At the ML-r2SCAN with hybrid band edges level, amorphous N2O5 on Si (remark: a learned potential made the glass; this method failed a lab check) shows a ΔE_c (N2O5 relative to Si) of 2.0 eV.
At the ML-r2SCAN with hybrid band edges level, an a-Si0.9Mg0.1O1.9/4H-SiC gate stack (remark: a learned potential made the glass; this method failed a lab check) shows a ΔE_c (Si0.9Mg0.1O1.9 relative to 4H-SiC) of 2.9 eV.
According to ML-r2SCAN with hybrid band edges, an a-Sr0.7Ga0.3O1.15/4H-SiC gate stack (remark: a learned potential made the glass; this method failed a lab check) has a ΔE_c (Sr0.7Ga0.3O1.15 relative to 4H-SiC) of -0.3 eV.
According to ML-r2SCAN with hybrid band edges, an a-Zr0.9Ta0.1O1.25N0.53/GaN gate stack (remark: a learned potential made the glass; this method failed a lab check) has a ΔE_c (Zr0.9Ta0.1O1.25N0.53 relative to GaN) of 0.6 eV.
At the ML-r2SCAN with hybrid band edges level, an a-ScPrO3/4H-SiC gate stack (remark: a learned potential made the glass; this method failed a lab check; 4f levels left out) shows a ΔE_c (ScPrO3 relative to 4H-SiC) of 0.2 eV.
At the ML-r2SCAN with hybrid band edges level, amorphous Ta2O5 on monolayer WS2 (remark: a learned potential made the glass; this method failed a lab check) shows a ΔE_c (Ta2O5 relative to WS2) of 0.6 eV.
At the ML-r2SCAN with hybrid band edges level, an a-Ti0.9Al0.1O1.95/GaN gate stack (remark: a learned potential made the glass; this method failed a lab check) shows a ΔE_c (Ti0.9Al0.1O1.95 relative to GaN) of 0.7 eV.
At the ML-r2SCAN with hybrid band edges, after melting in r2SCAN level, an a-Al0.6Hf0.4O1.7/InGaAs2 gate stack (remark: this method failed a lab check) shows a ΔE_c (Al0.6Hf0.4O1.7 relative to InGaAs2) of 3.1 eV.